Surrogate-model predictions

ML-HSE06 hybrid DFT gives the C$_{Si}$-Sn$_{C}$ associate in 4H-SiC (remark: shallow levels aren't counted) a transition level above valence band (+2/+1) of 0.38 eV.

ML-estimated r2SCAN meta-GGA gives iron interstitial migration in zinc-blende GaAs (q = 0) a migration barrier of 0.54 eV.

estimated HSE06 hybrid DFT predicts that tantalum interstitial migration in diamond-cubic Si (q = -1) has a migration barrier of 2.29 eV.

ML-HSE06 hybrid DFT predicts that the K$_{B}$-W$_{B}$ associate in hexagonal BN has a binding energy (positive if they attract) (K_B(-1) + W_B(+1) → K_B–W_B(0)) of 2.9 eV.

estimated HSE06 hybrid DFT gives Ru on Ge's site next to Ru on Ge's site in zinc-blende SiGe [F-43m] (an ordered alloy) (remark: shallow levels aren't counted) a transition level above valence band (+2/+1) of 0.42 eV.

surrogate HSE06 hybrid DFT gives the Te$_{O}$-W$_{Hf}$ associate in o-HfO$_{2}$ [#29] (remark: shallow levels aren't counted) a transition level above valence band (-3/-4) of 5.41 eV.

estimated HSE06 hybrid DFT predicts that Li on Si's site next to P on Si's site in alpha-quartz SiO2 [P3221] (remark: shallow levels aren't counted) has a transition level above valence band (+1/0) of 1.4 eV.

estimated HSE06 hybrid DFT gives the Se$_{S}$-Zn$_{Mo}$ associate in 2H-MoS$_{2}$ [#194] a binding energy (positive if they attract) (Se_S(0) + Zn_Mo(-2) → Se_S–Zn_Mo(-2)) of 0.05 eV.

estimated r2SCAN meta-GGA gives N migration by the interstitial mechanism in In2O3 [Ia-3] (bixbyite, charge -1) a migration barrier of 1.68 eV.

ML-predicted HSE06 hybrid DFT predicts that the Be$_{Zn}$-P$_{Te}$ associate in zinc-blende ZnTe has a binding energy (positive if they attract) (Be_Zn(0) + P_Te(-1) → Be_Zn–P_Te(-1)) of 0.05 eV.

ML-HSE06 hybrid DFT predicts that the B$_{C}$-Lu$_{C}$ associate in cubic diamond (C) has a binding energy (positive if they attract) (between neutral defects) of 3.52 eV.

estimated r2SCAN meta-GGA gives zirconium interstitial migration in zinc-blende InP (q = 0) a migration barrier of 1.35 eV.

surrogate HSE06 hybrid DFT predicts that the C$_{O}$-Ge$_{Zn}$ associate in wurtzite ZnO (remark: shallow levels aren't counted) has a transition level above valence band (+2/+1) of 0.71 eV.

ML-estimated HSE06 hybrid DFT predicts that the C$_{Zr}$-Ti$_{Zr}$ associate in m-ZrO$_{2}$ has a binding energy (positive if they attract) (C_Zr(-2) + Ti_Zr(-1) → C_Zr–Ti_Zr(-3)) of 0.15 eV.

ML-HSE06 hybrid DFT gives the Re$_{Al}$-Sb$_{Al}$ associate in wurtzite AlN [#186] a binding energy (positive if they attract) (Fermi level at the conduction band's bottom) of 0.66 eV.

surrogate HSE06 hybrid DFT gives Te on O's site next to interstitial Mn in HfSiO4 [I41/amd] a binding energy (positive if they attract) (Te_O(+2) + Mn_i(+2) → Te_O–Mn_i(+4)) of -0.01 eV.

surrogate HSE06 hybrid DFT predicts that the Ta$_{Si}$-W$_{Si}$ associate in zircon-type ZrSiO$_{4}$ has a binding energy (positive if they attract) (Ta_Si(-1) + W_Si(-1) → Ta_Si–W_Si(-2)) of 0.74 eV.

ML-estimated r2SCAN meta-GGA gives titanium interstitial migration in ordered crystalline InGaZnO$_{4}$ (q = +2) a migration barrier of 1.08 eV.

ML-predicted HSE06 hybrid DFT predicts that the Cl$_{O}$-H$_{i}$ associate in argutite (GeO$_{2}$) has a binding energy (positive if they attract) (between neutral defects) of -0.11 eV.

ML-estimated HSE06 hybrid DFT predicts that the C$_{Ga}$-Li$_{i}$ associate in wurtzite GaN (remark: shallow levels aren't counted) has a transition level above valence band (+1/0) of 2.9 eV.

ML-HSE06 hybrid DFT gives Li on Al's site next to Zr on Al's site in α-Al2O3 [R-3c] (remark: shallow levels aren't counted) a transition level above valence band (+1/0) of 0.85 eV.

ML-estimated HSE06 hybrid DFT gives the In$_{Ti}$-Mg$_{Ti}$ associate in anatase TiO$_{2}$ a binding energy (positive if they attract) (In_Ti(0) + Mg_Ti(+1) → In_Ti–Mg_Ti(+1)) of 0.51 eV.

surrogate HSE06 hybrid DFT predicts that the Sn$_{Ge}$-Zn$_{Ge}$ associate in diamond-cubic Ge [#227] has a binding energy (positive if they attract) (Sn_Ge(0) + Zn_Ge(-2) + h⁺ → Sn_Ge–Zn_Ge(-1)) of 0.1 eV.

ML-estimated HSE06 hybrid DFT predicts that the Ge$_{Mg}$-Fe$_{i}$ associate in B1 MgO (remark: shallow levels aren't counted) has a transition level below conduction band (+5/+4) of 5.87 eV.

ML-predicted HSE06 hybrid DFT gives the Re$_{W}$-Re$_{W}$ associate in 2H-WSe$_{2}$ (remark: shallow levels aren't counted) a transition level above valence band (+2/+1) of 0.49 eV.

estimated HSE06 hybrid DFT predicts that the Sc$_{Cu}$-Vac$_{O}$ associate in cuprite (Cu$_{2}$O) has a binding energy (positive if they attract) (Fermi level at the valence band's top) of 0.06 eV.

surrogate HSE06 hybrid DFT predicts that Zn on Ga's site next to interstitial F in β-Ga2O3 [C2/m] has a binding energy (positive if they attract) (Zn_Ga(+1) + F_i(0) → Zn_Ga–F_i(+1)) of 0.51 eV.

ML-estimated HSE06 hybrid DFT gives the Cu$_{Zr}$-Fe$_{Hf}$ associate in monoclinic ordered Hf$_{0.5}$Zr$_{0.5}$O$_{2}$ [#7] (an ordered alloy) a binding energy (positive if they attract) (Cu_Zr(-2) + Fe_Hf(-1) → Cu_Zr–Fe_Hf(-3)) of 0.12 eV.

surrogate HSE06 hybrid DFT predicts that the Mn$_{i}$-O$_{i}$ associate in zinc-blende ZnS has a binding energy (positive if they attract) (Fermi level at mid-gap) of 1.12 eV.

estimated HSE06 hybrid DFT predicts that Re on Ga's site next to interstitial Cl in CuAu-I ordered InGaAs2 [P-4m2] (an ordered alloy) (remark: shallow levels aren't counted) has a transition level below conduction band (0/-1) of 0.01 eV.